Learned estimates of DFT results for possibly hypothetical materials:

monoclinic Sm2CsAs3O11 (P21/c) by ML-r²SCAN => bulk modulus 65 GPa
monoclinic NdLaLiSbO6 (P21/c) by ML-HSE (remark: 4f levels left out) => estimated band gap 5.83 eV
cubic HfRb2Sb2Te6 (P-43n) by ML-r2SCAN+rVV10 => estimated band gap 1.23 eV
La4RuZn3 (I4/mmm) by ML-r²SCAN => shear modulus 22.6 GPa
orthorhombic Tl4Zr3Ba6O14 (Pccm) by ML-r²SCAN => hole mass 1.09 m_e
orthorhombic CoK2Se2 (Ibam) by ML-r2SCAN+rVV10 => mean lattice thermal conductivity with one isotope of each element at 300 K by the Boltzmann equation in r2SCAN 1.49 W/(m K)
tetragonal SnIr4Mg3 (I4/mmm) by ML-r²SCAN => estimated band gap 0.00 eV
tetragonal CdNaRbTe2 (100) surface (I-4m2) by ML-r2SCAN+rVV10 => ionization potential 4.86 eV
interface between Hf5Si3 and Si (111), with Te segregated at the interface by ML-r2SCAN with HSE06 band edges (remark: this method failed a lab check) => electron barrier 0.35 eV
monoclinic Ir2Pd8Rh (C2/m) by ML-r²SCAN => formation energy 0.08 eV/atom
rhombohedral Pb2Hf2K2Cs2SO7 (R3) by ML-r²SCAN => electronic permittivity by r2SCAN 3.54
P63/mcm Nb5N6(10-10) on P42/mnm WO2(001), fit 2 by ML-r2SCAN+rVV10 (remark: this method failed a lab check) => work of separation 3.48 J/m²
CuInO2 (P63/mmc), Ni on Cu's site by ML-r2SCAN with HSE06 band edges (remark: further charges may be stable) => transition level above valence band (+1/0) 0.78 eV
SrTi7Al6Ge2Pt (Cmcm), (100) surface by ML-r²SCAN => adsorption energy of O by r2SCAN -2.82 eV
monoclinic RuTbO4 (P21/c), neutral oxygen vacancy, O-rich chemical potentials by ML-r²SCAN => formation energy 2.83 eV
orthorhombic ZnAl2Zr2La3 (110) surface (Cmmm) by ML-r²SCAN => work function 2.90 eV